Task: estimate the ML-r2SCAN+rVV10 result for InLiSe4Sn (space group No. 82).
Answer: hole mass 0.97 m_e

Q: What does ML-r2SCAN give for a FeIr gate on a-SiO2 (remark: a learned potential made the glass)?
A: The unrelaxed work of separation is 0.89 J/m².

Q: What does ML-r2SCAN+rVV10 with HSE06 band edges give for F-43m BeTe(111)B on R-3m CaGa2As2(20-25)?
A: The valence offset (film less substrate) is -1.62 eV.

Q: What does ML-r2SCAN+rVV10 give for Cd2HgS4Zn (space group No. 111)?
A: The estimated band gap is 1.19 eV.

Task: estimate the ML-r2SCAN+rVV10 result for rhombohedral Ti8C5(0001) deposited on tetragonal BiOF(001), fit 2 (remark: this method failed a lab check).
Answer: work of separation 2.99 J/m²

Q: What does ML-r2SCAN with HSE06 band edges give for the LaIr2/β-Ga2O3(-201) metal-semiconductor junction (remark: this method failed a lab check)?
A: The electron barrier is 0.06 eV.

Q: What does ML-r2SCAN give for InNi4Pd4Pt6 (space group P4mm)?
A: The shear modulus is 76 GPa.

Task: estimate the ML-r2SCAN+rVV10 result for Y0.66Hf0.15B0.16Sr0.03O1.56 glass (remark: a learned potential made the glass).
Answer: density 5.54 g/cm³

Q: What does ML-HSE06 + SOC give for an AlSb/In0.25Al0.3125Ga0.4375Sb heterostructure grown on InAs0.8125P0.1875(001) (remark: this method failed a lab check)?
A: The hole barrier from the first layer into the second is -0.40 eV.

Q: What does ML-r2SCAN give for Ag6B3Ca8Sn3Zn4 (space group No. 107)?
A: The estimated band gap is 0.00 eV.

Q: What does ML-r2SCAN give for Be7Co8Ru14Sc28Si7 (space group No. 111)?
A: The shear modulus is 70 GPa.

Task: estimate the ML-r2SCAN+rVV10 with HSE06 band edges result for Pm-3m NbIr3(100) on Fm-3m Li3Sb(100), fit 2 (remark: this method failed a lab check).
Answer: electron barrier 0.48 eV